Neural-network predictions for real and hypothetical materials (not calculations).

[ML-r2SCAN on a learned potential's paths] Ti3AlC4 (Pm-3m), C migration by the vacancy mechanism, path: the easiest: diffusion barrier = 1.7 eV
[ML-HSE06] amorphous Si56Ta44 oxynitride with 37% N (remark: a learned potential made the glass): predicted electronic band gap taking tail states into account = 3.2 eV
[ML-r²SCAN] a-GaSrHfOx (Ga:Sr:Hf = 40:35:25) (remark: a learned potential made the glass): static k value = 13
[ML-r2SCAN with HSE06 band edges] HfAl3 on Ga2AsP(001) (remark: this method failed a lab check): n-type barrier height = 0.9 eV
[ML-r2SCAN+rVV10 with HSE06 band edges] Tl(0001)/single-layer Bi2Se3 junction (remark: this method failed a lab check): n-type barrier height = -0.9 eV
[ML-r2SCAN+rVV10 with HSE06 band edges] K2Au2SnS4 (P-1, no. 2), Sb at the Sn position (remark: further charges may be stable): E(0/-) - E_VBM = 1.8 eV
[ML-r²SCAN] Mo7C2(010) (Pmn2_1, no. 31): r²SCAN adsorption energy of HCOO = -3.0 eV
[ML-r²SCAN] MnIr2Zn (Pmmn, no. 59): plasma energy ħω_p = 3.3 eV
[ML-r2SCAN+rVV10] OsC3O3I2(201) (C2/m, no. 12): surface energy γ = 0.1 J/m²
[ML-r2SCAN+U] BiYS3(010) (Pnma, no. 62): surface energy γ = 0.5 J/m²
[ML-r²SCAN] AgMg2CuLu4 (R-3m): plasma energy ħω_p = 4.0 eV
[ML-HSE06 + spin-orbit coupling] In0.375Al0.625N/Al0.5Ga0.5N on Al0.875Ga0.125N(10−10) (remark: this method failed a lab check): conduction band offset E_c(Al0.5Ga0.5N) − E_c(In0.375Al0.625N) = 1.0 eV
[ML-r²SCAN] Co21Cu6Te2S24 (I4mm, no. 107): G-modulus = 42 GPa
[ML-r²SCAN] a-SiAlLaOx (Si:Al:La = 49:43:8) (remark: a learned potential made the glass): per-atom formation energy = -3.1 eV/atom
[ML-r2SCAN+rVV10 with HSE06 band edges] M′-fergusonite-structured YTaO4(010)/Au(001) interface: n-type barrier height = 1.8 eV
[ML-HSE06 + spin-orbit coupling] GaSb/AlxGa1−xSb (x = 0.25) interface, strained to AlAs0.375Sb0.625 (001) (remark: this method failed a lab check): valence band offset E_v(GaSb) − E_v(Al0.25Ga0.75Sb) = 0.1 eV
[ML-r2SCAN+U] Er2Co6BiCl27 (P1, no. 1) (remark: without LO-TO splitting): maximum zone-center phonon frequency (no LO-TO splitting) = 390 cm⁻¹
[ML-HSE06] amorphous silicon strontium oxide (Sr/(Si+Sr) = 0.16) (remark: a learned potential made the glass): predicted electronic band gap taking tail states into account = 5.5 eV
[ML-r2SCAN+rVV10] tugarinovite-structured WO2(100)/Mo(110) interface (remark: this method failed a lab check): work of interfacial separation per unit area = 2.8 J/m²
[ML-r2SCAN with HSE06 band edges] TaIr3/4H-SiC(000-1) interface (remark: this method failed a lab check): n-type barrier height = 1.1 eV
[ML-HSE06] LaF3 (Fm-3m, no. 225): electronic part of the relative permittivity (ε_el) = 2.6
[ML-HSE06 on a learned potential's paths] Ge4Te3S (P-43m), S migration by the interstitial mechanism, path: the easiest: diffusion barrier = 0.5 eV
[ML-r²SCAN] NaCo9Rh4(001) (I4/mcm, no. 140): work function φ = 3.3 eV
[ML-r2SCAN+rVV10] BiRhRuO6 (P21/m), (010) surface: surface energy γ = 1.0 J/m²
[ML-r2SCAN+rVV10] amorphous hafnium aluminum niobium titanium oxide (Al/(Hf+Al+Nb+Ti) = 0.07, Nb/(Hf+Al+Nb+Ti) = 0.06, Ti/(Hf+Al+Nb+Ti) = 0.06) (remark: a learned potential made the glass): Young's modulus E = 146 GPa
[ML-r2SCAN with hybrid band edges] Zr0.6Sr0.4O1.6 on a GaN substrate (remark: a learned potential made the glass; this method failed a lab check): conduction band offset (barrier for electrons) = 1.8 eV
[ML-r2SCAN+rVV10] C11H11NO2 (P2_1, no. 4): conduction-band effective mass = 6 m0
[ML-r2SCAN+U] AcNiReO6 (P312, no. 149), 300 K: phonon thermal conductivity of the isotopically pure crystal = 3.2 W m-1 K-1
[ML-r2SCAN with hybrid band edges] amorphous Si0.6Al0.4N1.2 on Ga2AsSb (remark: a learned potential made the glass; this method failed a lab check): conduction band offset (barrier for electrons) = 2.2 eV
[ML-r²SCAN] GeSiTe (Cmcm, no. 63): electrical resistivity at 300 K = 39 μΩ-cm
[ML-HSE06] Y6BiTe2P3 (C2/m): predicted bandgap = 0.0 eV
[an ML model of an optimally tuned hybrid with spin-orbit coupling] Y2Rh3Sr2 (R3m): predicted bandgap = 0.5 eV